Machine-learning estimates, not calculations

| Formula | Space group | Case | Method | Remark | Result |
|---|---|---|---|---|---|
| α-quartz SiO2 | - | Sr_Si-P_Si associate | ML-HSE06 | - | pair binding energy (> 0 is attractive) for (P_Si–Sr_Si)′ from P_Si^{•} + Sr_Si′′ 2.58 eV |
| 4H-SiC | P63mc | F on C's site next to Pd on C's site | ML-HSE06 | - | pair binding energy (> 0 is attractive) for Fermi level at the valence band maximum -0.77 eV |
| cubic Sc2O3 | Ia-3 | Ge_Sc-Ba_Sc associate | ML-HSE06 | - | pair binding energy (> 0 is attractive) for neutral pair from neutral constituents 4.38 eV |
| Si2N2O | Cmc21 | C on O's site next to Sn on Si's site | surrogate HSE06 | shallow levels aren't counted | E(1−/2−) - E_VBM 3.94 eV |
| bixbyite In2O3 | Ia-3 | F on O's site next to Si on O's site | ML-estimated HSE06 | - | pair binding energy (> 0 is attractive) for (F_O–Si_O)^{•••••} from F_O^{•} + Si_O^{••••} -0.94 eV |
| Ge | - | Ni_i-Co_i associate | surrogate HSE06 | - | pair binding energy (> 0 is attractive) for neutral pair from neutral constituents 0.11 eV |
| hafnon (HfSiO4) | - | Ti_Hf-Sr_Hf associate | surrogate HSE06 | - | pair binding energy (> 0 is attractive) for (Sr_Hf–Ti_Hf)′′′ from Sr_Hf′′ + Ti_Hf′ -0.47 eV |
| InGaZnO4 | P2/m | Fe_i-Be_In associate, atomically ordered alloy | surrogate HSE06 | - | pair binding energy (> 0 is attractive) for Fermi level at the conduction band minimum 1.12 eV |
| garnet Y3Al5O12 | Ia-3d | diffusion of interstitial In, +3 charge state | ML-estimated r2SCAN | - | migration barrier 0.93 eV |
| tungstenite (WS2) | P6_3/mmc | Fe_i-Mo_W associate | surrogate HSE06 | - | pair binding energy (> 0 is attractive) for neutral pair from neutral constituents -0.05 eV |
| cubic diamond (C) | - | S_C-Mo_C associate | ML-HSE06 | shallow levels aren't counted | E(3+/2+) - E_VBM 0.22 eV |
| GaN | - | F_N-As_N associate | ML-estimated HSE06 | - | pair binding energy (> 0 is attractive) for neutral pair from neutral constituents 0.84 eV |
| TaN | P-6m2 | Sn migration by the vacancy mechanism, WC-type, on Ta's site, paired with a vacancy of Ta | ML-r2SCAN | - | migration barrier 3.58 eV |
| anatase (TiO2) | - | Li_i-Te_O associate | ML-predicted HSE06 | shallow levels aren't counted | E(5+/3+) - E_VBM 1.58 eV |
| monoclinic ZrO2 | P21/c | Sn on Zr's site next to Sn on Zr's site | estimated HSE06 | - | pair binding energy (> 0 is attractive) for neutral pair from neutral constituents 0.12 eV |
| ferroelectric orthorhombic HfO2 | - | In_Hf-As_Hf associate | ML-predicted HSE06 | - | pair binding energy (> 0 is attractive) for (As_Hf–In_Hf)′′ from As_Hf′ + In_Hf′ 0.05 eV |
| rock salt TaC | Fm-3m | Ni–vacancy pair moving on the Ta sublattice | surrogate r2SCAN | - | migration barrier 4.03 eV |
| HfZrO4 | Pc | Ca on Zr's site next to W on Hf's site, an ordered alloy | ML-predicted HSE06 | - | pair binding energy (> 0 is attractive) for (Ca_Zr–W_Hf)′′′′ from Ca_Zr′′ + W_Hf′′ -0.37 eV |
| alpha-Al2O3 | R-3c | Co_i-Zn_Al associate | ML-predicted HSE06 | - | pair binding energy (> 0 is attractive) for (Zn_Al–Co_i)^{×} from Zn_Al′ + Co_i^{•} 0.72 eV |
| Ru | - | Al–vacancy pair moving on the Ru sublattice | ML-estimated r2SCAN | - | migration barrier 2.09 eV |
| β-Si3N4 | - | Hf_Si-As_N associate | ML-HSE06 | - | pair binding energy (> 0 is attractive) for neutral pair from neutral constituents -0.11 eV |
| c-BN | - | Ta_B-Ag_B associate | ML-estimated HSE06 | - | pair binding energy (> 0 is attractive) for (Ag_B–Ta_B)′′ from Ag_B′′ + Ta_B^{×} 0.86 eV |
| beta-Ga2O3 | C2/m | La on Ga's site next to Na on Ga's site | ML-HSE06 | - | pair binding energy (> 0 is attractive) for (La_Ga–Na_Ga)^{×} from La_Ga^{×} + Na_Ga^{×} 0.63 eV |
| wurtzite BeO | P6_3mc | C–vacancy pair moving on the O sublattice, -2 charge state | ML-predicted HSE06 | - | migration barrier 5.16 eV |